* CaLaGa3OS6 in P21: ML-DFT-r2SCAN size of hydrostatic d 1.25 pC/N
* CdInAlTe₂Se₂ in P1: ML-r²SCAN+rVV10 and r²SCAN size of hydrostatic d 0.60 pC/N
* CaZrSi₄O₁₁ in Pna2₁: ML-r²SCAN+U and HSE06 size of hydrostatic d 1.56 pC/N
* sodium magnesium phosphide Na₂MgP₂ in Cmc2₁: ML-r²SCAN+rVV10 and r²SCAN size of hydrostatic d 0.89 pC/N
* MgGeN₂ in Pna2₁: ML-DFT-r2SCAN size of hydrostatic d 0.45 pC/N
* strontium magnesium phosphide Sr₂MgP₂ in Cmc2₁: ML-r²SCAN+rVV10 and r²SCAN size of hydrostatic d 1.58 pC/N
* BaSr₃B₈S₁₆ in P222: ML-r²SCAN+rVV10 and r²SCAN size of hydrostatic d 0.13 pC/N
* Te₂SO₇ in Pmn2₁: ML-r²SCAN+rVV10 and r²SCAN size of hydrostatic d 21.04 pC/N
* Cu₂GeTe₃ in Cc: ML-r²SCAN+rVV10 and r²SCAN size of hydrostatic d 0.91 pC/N
* rubidium barium fluoride RbBaF₄ in P6̄2m: ML-DFT-r2SCAN size of hydrostatic d 0.15 pC/N
* ZnInGaSe₃S in P1: ML-r²SCAN+rVV10 and r²SCAN size of hydrostatic d 0.43 pC/N
* Cd2In2Te5 in P21: ML-r²SCAN+rVV10 and r²SCAN size of hydrostatic d 0.74 pC/N
* Sr2CdP2 in Cmc21: ML-r²SCAN+rVV10 and r²SCAN size of hydrostatic d 2.30 pC/N
* strontium yttrium manganese sulfide Sr₂YMnS₅ in Cmc2₁: ML-r²SCAN+rVV10 and r²SCAN size of hydrostatic d 7.54 pC/N
* silver calcium indium sulfide AgCa₂InS₄ in I4̄2m: ML-DFT-r2SCAN size of hydrostatic d 0.08 pC/N
* ordered Hf₀.₅Ti₀.₅O₃ in Pm: ML-r²SCAN+rVV10 and r²SCAN size of hydrostatic d 4.77 pC/N
* aluminum indium gallium arsenide AlIn₆GaAs₈ in P4̄3m: ML-DFT-r2SCAN size of hydrostatic d 0.00 pC/N
* GeAg₂Cl₈ in R3m: ML-DFT-r2SCAN size of hydrostatic d 2.43 pC/N
* mercury phosphide HgP₂ in Pna2₁: ML-DFT-r2SCAN size of hydrostatic d 1.07 pC/N
* CaB12H12 in P31c: ML-DFT-r2SCAN size of hydrostatic d 0.56 pC/N
* Ba2GeB2O7 in P-421m: ML-DFT-r2SCAN size of hydrostatic d 0.00 pC/N
* lanthanum tin niobium oxide LaSnNbO₆ in C2: ML-DFT-r2SCAN size of hydrostatic d 0.86 pC/N
* zinc lanthanum gallium sulfide ZnLaGa₃S₇ in P2₁: ML-DFT-r2SCAN size of hydrostatic d 3.02 pC/N
* zirconium platinum antimonide Zr₃Pt₄Sb₄ in Pmc2₁: ML-DFT-r2SCAN size of hydrostatic d 0.49 pC/N